Estimates from a network trained on simulations for materials that may not exist (not calculations):

Compound & Symmetry & Case & Method & Remark & Result \\
\hline
PtMgCr2 & P4/mmm & - & ML-r²SCAN & - & modulus of rigidity (G) 65 GPa \\
Al(001)–SnO2-ended BaSnO₃(001) interface & - & - & ML-r2SCAN+rVV10 with HSE06 band edges & - & Schottky barrier to the conduction band -0.6 eV \\
amorphous Sb37Y37Ta26 oxynitride with 18% N & - & - & an ML model of a learned potential & - & ρ 5.9 g/cm³ \\
Sr2ZnBiN & P21/m & (100) surface, from the bulk band edges & ML-HSE & - & ionization potential (IP) 2.3 eV \\
TaPt₂/BP(110) stack & - & - & ML-r2SCAN with HSE06 band edges & this method failed a lab check & Schottky barrier to the conduction band 1.3 eV \\
melt-quenched amorphous magnesium silicon oxynitride (Mg₀.₅₄Si₀.₄₆O₁.₁₃₆N₀.₂₁₆) & - & - & ML-r2SCAN+rVV10 & a learned potential made the glass & elastic modulus 119 GPa \\
NaLiVF7 & P1 & - & ML-r²SCAN & - & hole effective mass 24 m₀ \\
CuInGe2P4 & P212121 & (001) surface, from the bulk band edges & ML-r2SCAN+rVV10 & - & ionization potential (IP) 5.0 eV \\
SrN₆(011) (Fddd) with an AgInS₂(101) (I4̄2d) overlayer & - & - & ML-r2SCAN+rVV10 & this method failed a lab check & interface separation energy 0.5 J/m2 \\
monoclinic SiNbSe₃ & Cm, #8 & - & ML-r2SCAN+D4 & - & modulus of rigidity (G) 22 GPa \\
tetragonal CuGeTe₆Pd₈Pb & P4/mmm, #123 & neutral V_{Pd}, Pd-rich & ML-GGA-PBEsol & - & E_f 0.5 eV \\
rhombohedral Cs₄PbMg₃I₁₂ & R3̄m, #166 & (011̄5) surface plane, from the bulk band edges & ML-r²SCAN & - & ionization potential (IP) 6.0 eV \\
monoclinic Cs₂(BF₄)F & C2/c, #15 & - & ML-r²SCAN & - & estimated bandgap energy 7.2 eV \\
Co(0001) on MgO(001) (rock salt structure) & - & - & ML-r2SCAN+rVV10 with HSE06 band edges & - & Schottky barrier to the conduction band 3.6 eV \\
hexagonal WS₂ & P6₃/mmc, #194 & Cl_{S}, growth conditions most conducive to defect formation & ML-r2SCAN+rVV10 with HSE06 band edges & further charges may be stable & defect formation energy E^f for a mid-gap Fermi level 1.3 eV \\
GaAs₁₋ₓSbₓ (x = 0.875)/InₓGa₁₋ₓP (x = 0.375) heterojunction, strained to Ge (001) & - & - & ML-HSE06 + SOC & this method failed a lab check & valence band discontinuity ΔE_v (positive if higher in GaAs₀.₁₂₅Sb₀.₈₇₅) 1.4 eV \\